Estimates for ideal, clean interfaces

## CoAl(100) grown on LiTl(111)
surrogate r2SCAN+rVV10 results
work of separation: 2.97 J/m²

## IrGe(001) grown on YbSi2(11-20)
surrogate r2SCAN+rVV10 results
work of separation: 2.31 J/m²

## Ga(111) grown on MoP(10-11)
surrogate r2SCAN+rVV10 results
work of separation: 2.98 J/m²

## Zn2SnO4(011) [spinel (111)] grown on BaPbO3(110)
surrogate r2SCAN+rVV10 results
work of separation: 1.91 J/m²

## R-3m Sr2NBr(10-11) on P4/nmm LaCuOSe(101)
surrogate r2SCAN+rVV10 results
work of separation: 0.7 J/m²

## BaAgSb(10-10) grown on GaS(0001)
surrogate r2SCAN+rVV10 results
work of separation: 0.5 J/m²

## Fm-3m Pb(100) on Pnnm FeAs2(010)
surrogate r2SCAN+rVV10 results
remark: this method failed a lab check: work of separation
work of separation: 0.96 J/m²

## ZrB12(111) grown on Ti3SiC2(0001)
surrogate r2SCAN+rVV10 results
work of separation: 8.18 J/m²

## Pt2Si3(0001) grown on Ca5P3O12F(11-20)
surrogate r2SCAN+rVV10 results
remark: this method failed a lab check: work of separation
work of separation: 0.92 J/m²

## Cu(111) grown on Re(10-10)
surrogate r2SCAN+rVV10 results
work of separation: 4.01 J/m²

## cubic ZnS(110) grown on ZnSiAs2(110)
surrogate r2SCAN+rVV10 results
work of separation: 1.43 J/m²

## MoGe2(001) grown on V3Ge(110)
surrogate r2SCAN+rVV10 results
work of separation: 4.56 J/m²

## Ti6Ge5(110) grown on CoSn(20-21)
surrogate r2SCAN+rVV10 results
work of separation: 3.58 J/m²

## ZrB12(111) grown on Ir2P(111)
surrogate r2SCAN+rVV10 results
work of separation: 4.04 J/m²

## Li(100) grown on HfGeO4(001)
surrogate r2SCAN+rVV10 results
remark: this method failed a lab check: work of separation
work of separation: 2.51 J/m²

## P-62m TaN(10-10) on P-3c1 Mg4Ta2O9(0001)
surrogate r2SCAN+rVV10 results
remark: this method failed a lab check: work of separation
work of separation: 2.17 J/m²

## P4132 Ta3Al2C(110) on Cmc21 Sr2Nb2O7(010)
surrogate r2SCAN+rVV10 results
remark: this method failed a lab check: work of separation
work of separation: 1.89 J/m²

## In(101) bonded to O-terminated delafossite-structured PtCoO2(01−11)
surrogate r2SCAN+rVV10 results
remark: this method has passed no lab check, and failed one on pairs that react
work of separation: 2.06 J/m²

## Fm-3m Cu(110) on I4/mcm Ta2Si(101)
surrogate r2SCAN+rVV10 results
work of separation: 3.79 J/m²

## HfSiS(001) grown on TiW(100) [bcc (100)]
surrogate r2SCAN+rVV10 results
work of separation: 2.13 J/m²

## MoP(10-11) grown on Li(111)
surrogate r2SCAN+rVV10 results
work of separation: 2.55 J/m²

## CuAl(10-1) grown on Ti3AlN(111)
surrogate r2SCAN+rVV10 results
work of separation: 3.18 J/m²

## Mo(110) on O-ended PtCoO2(0001) (delafossite structure)
surrogate r2SCAN+rVV10 results
remark: this method has passed no lab check, and failed one on pairs that react
work of separation: 4.33 J/m²

## ZrSi2(021) grown on AgYTe2(101)
surrogate r2SCAN+rVV10 results
remark: this method failed a lab check: work of separation
work of separation: 0.99 J/m²